* In₅PtCl₁₂ (space group P1̄, #2): ML-r2SCAN+rVV10 predicted Eg 0.80 eV
* ScHf₃Ir₂ (space group Fmm2, #42): ML-DFT-r2SCAN predicted Eg 0.00 eV